{"compound": "Bi5HfO7(NO3)4F", "space_group": "P1", "method": "ML-r2SCAN", "m_h [m_e]": 7.7}
{"compound": "Mg(0001) on ZnTiO3(0001) (ilmenite structure)", "method": "ML-r²SCAN+rVV10", "remark": "this method failed a lab check", "ideal work of separation (W_sep) [J m⁻²]": 1.47}
{"compound": "PtNiK4C4", "space_group": "P-3m1", "method": "ML-r²SCAN+rVV10", "electron band mass [m_e]": 0.43}
{"compound": "Pt6CuTi10", "space_group": "P-31m", "method": "ML-r2SCAN", "formation energy [eV atom⁻¹]": -0.79}
{"compound": "tin", "space_group": "I41/amd", "system": "dilute Al dopant", "method": "ML-r2SCAN", "ΔH_sol (elemental solute reference) [eV]": 0.38}
{"compound": "GaInZr4N2", "space_group": "P-6m2", "method": "ML-r2SCAN", "G [GPa]": 94}
{"compound": "InAs0.5P0.5/In0.5625Al0.4375P on InP(110)", "method": "ML-HSE06 + SOC", "remark": "this method failed a lab check", "hole barrier from InAs0.5P0.5 into In0.5625Al0.4375P [eV]": 0.44}
{"compound": "Ca2GaSbO6", "space_group": "P4332", "method": "ML-r2SCAN", "r2SCAN-calculated ε_inf": 3.82}
{"compound": "Pnnm Pd2B(010) on I4mm Pb2ZrTiO6(110) [perovskite (100)]", "method": "ML-r²SCAN+rVV10 with HSE06 band edges", "remark": "this method failed a lab check", "n-type SBH [eV]": 1.40}
{"compound": "CaMgSnO4", "space_group": "P-1", "method": "ML-r2SCAN", "optical dielectric constant": 3.34}
{"compound": "EuC6", "space_group": "R-3m", "system": "(01-18) slab", "method": "ML-r2SCAN", "work function [eV]": 2.76}
{"compound": "Zn3(AsO4)2", "space_group": "P21/c", "system": "(110) surface", "method": "ML-r2SCAN", "E_vac − E_VBM [eV]": 7.86}
{"compound": "Ga3Mn", "space_group": "P-1", "system": "(110) slab", "method": "ML-r2SCAN", "γ_surf [J m⁻²]": 0.87}
{"compound": "MgAg on top of Si(111)", "method": "ML-r²SCAN with HSE06 band edges", "remark": "this method failed a lab check", "n-type SBH [eV]": 0.55}
{"compound": "amorphous S91Y9 oxynitride with 73% N", "method": "ML-r2SCAN", "remark": "a learned potential made the glass", "static relative permittivity ε_r": 8.4}
{"compound": "InAuW5", "space_group": "P4/mmm", "method": "ML-r2SCAN", "G [GPa]": 90}